The numbers that follow are not calculations or measurements: all are machine-learned estimates of what the specified method would give. Some random noise has been added.

Q: What is the estimated r²SCAN best-site segregation energy for the Li interstitial placed at the YRh₂-on-SiGe (001) interface (remark: an idealized interface)? A: -0.24 eV.
Estimated r²SCAN segregation energy per atom (most stable interface position minus a position inside the semiconductor) for an extra Zr atom between lattice sites at the buried interface of amorphous silica-covered silicon (001) (remark: an idealized interface; a learned potential made the glass): -0.2 eV.
Result for B on Si's site next to Sc on Ge's site in zinc-blende SiGe (F-43m, an ordered alloy), estimated HSE level, binding energy (positive if they attract) (between neutral defects): 1.24 eV.
Method: estimated HSE; property: pairing energy for neutral pair from neutral constituents (positive = bound); structure: Ca on Be's site next to interstitial vanadium in wurtzite BeO (P63mc); value: 0.7 eV.
The E_b for neutral defects (positive means attraction) obtained with estimated HSE for Ag on Hf's site next to B on Hf's site in HfO2 (Pca21) is 0.9 eV.
The entry for Pt on Ga's site next to Se on P's site in zinc-blende GaP (F-43m) records the estimated HSE E_bind (neutral pair from neutral constituents, energy cost of separating the pair) as about 0.4 eV.
Method: estimated r2SCAN+rVV10; property: relaxed film-substrate work of separation; structure: an interface holding S at a coverage of 0.61 ML between AgMg (110) and indium oxide (110) (bixbyite structure) (remark: this method failed a lab check: a work of adhesion's change between two substrates); value: 1.6 J/m².
Property: binding energy (neutral pair relative to its separate neutral parts, positive if bound); system: a vacancy on the Mo sublattice and an added S atom on top of the layer on neighbouring sites in 1L-MoSe₂; estimated HSE value: about 1.9 eV.
We report the estimated r²SCAN work of separation for calcium (111) deposited over H at a coverage of 0.91 ML on scandium oxide (110) (bixbyite structure) (remark: not checked against measurements) as 1.4 J/m².
Estimated HSE | vanadium at an interstitial site added to a vacancy with four Zn on neighbouring lattice sites in α-Ge | trap binding energy (last interstitial only, all species neutral, positive if trapped) | 2.0 eV
The predicted binding energy Eb for neutral defects (positive if bound) for Pt on Si's site next to Y on Si's site in zinc-blende SiGe (F-43m, an ordered alloy), using estimated HSE, is 0.9 eV.
In the estimated HSE description of Na on Ge's site next to interstitial Nb in zinc-blende SiGe (F-43m, an ordered alloy), the association energy (neutral pair from neutral constituents, isolated defects minus complex) is about 2.46 eV.
This section concerns vanadium on Ge's site next to interstitial Au in diamond-cubic Ge (Fd-3m), whose pair binding energy (neutral pair from neutral constituents, > 0 is attractive) in estimated HSE is about 2.07 eV.
